Within ML-r²SCAN, a film of TiCu<sub>2</sub>Al on Ge(100) is found to have a specific interfacial energy of 0.92 J m⁻².
Within ML-GGA-PBEsol, cubic AuCu<sub>3</sub>Sn(210) (P2<sub>1</sub>3, #198) is found to have a surface energy γ of 1.13 J m⁻².
Within ML-r²SCAN, monoclinic InMnY<sub>4</sub> (C2/c, #15) is found to have a shear elastic modulus of 23.3 GPa.
the GaN/In<sub>0.25</sub>Al<sub>0.5</sub>Ga<sub>0.25</sub>N heterojunction on GaN(10−10) was studied in ML-HSE06+SOC (remark: this method failed a lab check), where its ΔE<sub>c</sub> (In<sub>0.25</sub>Al<sub>0.5</sub>Ga<sub>0.25</sub>N relative to GaN) equals -0.15 eV.
Within ML-r²SCAN+rVV10 with HSE06 band edges, NbP(001) on hexagonal Si<sub>3</sub>N<sub>4</sub>(10-10) (remark: this method failed a lab check) is found to have an electron barrier height of 3.38 eV.
amorphous (HfO<sub>2</sub>)<sub>0.621</sub>(Ta<sub>2</sub>O<sub>5</sub>)<sub>0.221</sub>(Nb<sub>2</sub>O<sub>5</sub>)<sub>0.159</sub> was studied in ML-r²SCAN+rVV10 (remark: a learned potential made the glass), where its Young modulus equals 107 GPa.
tetragonal Al<sub>3</sub>GaK<sub>4</sub>O<sub>8</sub>(102) (P4/mmm, #123) (from the bulk band edges) was studied in ML-r²SCAN, where its ionization potential (IP) equals 4.62 eV.
SrZr on amorphous Al2O3 was studied in ML-r²SCAN (remark: a learned potential made the glass), where its work of separation W<sub>sep</sub> without relaxation equals 2.52 J m⁻².